## 1L-HfSe2 contacted by Ta2Se
ML-r2SCAN+rVV10 results
unrelaxed work of separation W_sep: 0.38 J m-2

## Ba2NdTaO6 in C2/m, no. 12
ML-DFT (r2SCAN) results
static relative permittivity: 38.3

## BaMg6Pt6Se9 in Pmmm, no. 47, (010) surface plane
ML-RPBE results
hydrogen adsorption energy calculated with the RPBE functional: -0.02 eV

## Bi2O3(11-1)/InP(111)B interface
ML-r2SCAN+rVV10 with HSE06 band edges results
valence band offset Ev(Bi2O3) − Ev(InP): -1.23 eV

## PdSi on a c-BN(110) substrate
ML-DFT (r2SCAN) results
interfacial energy σ: 3.60 J m-2

## a-ZrO2-ZnO (molar ratio 75:25)
ML-DFT (r2SCAN) results
remark: a learned potential made the glass
static dielectric constant: 22.4

## amorphous SiO2/HfO2 with an oxide layer of 75% V and 25% Lu
ML-DFT (r2SCAN) results
remark: a learned potential made the glass; this method failed a lab check; the HfO2 is largely crystalline
threshold voltage shift ΔVth: -0.147 V

## Y2H in C222, no. 21
ML-r2SCAN, from the Fermi surface results
direction-averaged plasma frequency: 1.95 eV

## Li2CaMgCl6 in R3, (11-23) surface, from the bulk band edges
ML-hybrid DFT (HSE06) results
ionization potential (IP): 8.75 eV

## NaLiNpO4 in Imma, no. 74
ML-DFT (r2SCAN) results
remark: without LO-TO splitting
maximum zone-center phonon frequency (no LO-TO splitting): 739 cm-1

## Ni15S16 in R-3m, no. 166, (01-12) surface plane
ML-RPBE results
*OOH adsorption energy ΔE from RPBE: 4.03 eV

## a-HfO2-Ga2O3-In2O3-SnO2 (molar ratio 48.3:19.5:14.8:17.4)
ML-r2SCAN+rVV10 results
remark: a learned potential made the glass
energy of formation: -2.57 eV atom⁻¹

## a-Se56Ti34Sb10
an ML model of a learned potential results
dens.: 4.53 g cm⁻³

## Rh with Ca in solid solution (550 K)
ML-DFT (r2SCAN) results
GB segregation free energy: -1.24 eV

## ZnWN2 in P6_3mc, no. 186, Zn_i diffusion, path: the easiest
ML-r2SCAN on a learned potential's paths results
migration energy: 0.51 eV

## Ag2SiO3(011) on top of cubic ZnS(110)
ML-r2SCAN+rVV10 results
remark: this method failed a lab check
work of separation: 1.14 J m-2

## Ti3Ga2C2 in P-3m1, no. 164, (0001) surface plane
ML-DFT (r2SCAN) results
work function φ: 4.36 eV

## fcc Rh, isolated Zn solute atom
ML-DFT (r2SCAN) results
ΔH_sol (elemental solute reference): -0.59 eV

## Mn25Cr4N8 in Im-3m, no. 229, point defect Vac_N[0], N-rich limit
ML-DFT (r2SCAN) results
defect formation energy: 1.53 eV

## Ba2ZnAs2(010)/RbO(011) interface
ML-r2SCAN+rVV10 with HSE06 band edges results
valence band offset Ev(Ba2ZnAs2) − Ev(RbO): 1.25 eV

## AlB2-type YSi2(10-11)/KCl(100) stack
ML-r2SCAN+rVV10 with HSE06 band edges results
remark: this method failed a lab check
Schottky barrier Φn: 2.34 eV

## Ta3NbNi4P4 in P312, no. 149, point defect Vac_Ni[0], Ni-rich limit
ML-DFT (r2SCAN) results
defect formation energy: 0.69 eV

## Ta3Ge2 in P4/mbm, Ta and Ge on each other's sites, charge: 0
ML-DFT (r2SCAN) results
antisite pair formation energy (nearby sites): 3.24 eV

## Rh5GaSn2 in Pbam, no. 55
ML-DFT (r2SCAN) results
enthalpy of formation: -0.46 eV atom⁻¹